# Values estimated by a neural network (not calculations)

We ran ML-DFT (r2SCAN) on a-P44Se35Te21 (remark: a learned potential made the glass) and found that its static dielectric constant is 15.1.
When amorphous 71GeO2–14TiO2–9ZrO2–6SiO2 (mol%) is calculated with ML-DFT (r2SCAN) (remark: a learned potential made the glass), the static dielectric constant is 7.47.
We ran ML-DFT (r2SCAN) on amorphous 46.5SiO2–37.2TiO2–16.3B2O3 (mol%) (remark: a learned potential made the glass) and found that its static dielectric constant is 6.77.
When amorphous 24.1In2O3–44SnO2–17.7Al2O3–14.2HfO2 (mol%) is calculated with ML-DFT (r2SCAN) (remark: a learned potential made the glass), the static dielectric constant is 14.3.
When a-Si37Co36H18N9 (2.603 g/cm3) is calculated with ML-DFT (r2SCAN) (remark: a learned potential made the glass), the static dielectric constant is 15.7.
We ran ML-DFT (r2SCAN) on amorphous 66.7SiO2–27.3Al2O3–6Ta2O5 (mol%) (remark: a learned potential made the glass) and found that its static dielectric constant is 5.86.
We ran ML-DFT (r2SCAN) on amorphous 75.8SiO2–16.1La2O3–8.1Ta2O5 (mol%) (remark: a learned potential made the glass) and found that its static dielectric constant is 9.8.
When a-Si0.64Zr0.36O0.563N0.958 is calculated with ML-DFT (r2SCAN) (remark: a learned potential made the glass), the static dielectric constant is 13.9.
We ran ML-DFT (r2SCAN) on amorphous Ta54Mg46 oxide (remark: a learned potential made the glass) and found that its static dielectric constant is 15.5.
We ran ML-DFT (r2SCAN) on amorphous P54Si37B9 oxynitride with 42% N (remark: a learned potential made the glass) and found that its static dielectric constant is 5.71.
We ran ML-DFT (r2SCAN) on amorphous Al49Pb26Hf25 oxynitride with 28% N (remark: a learned potential made the glass) and found that its static dielectric constant is 16.3.
When amorphous 58Bi2O3–42In2O3 (mol%) is calculated with ML-DFT (r2SCAN) (remark: a learned potential made the glass), the static dielectric constant is 21.5.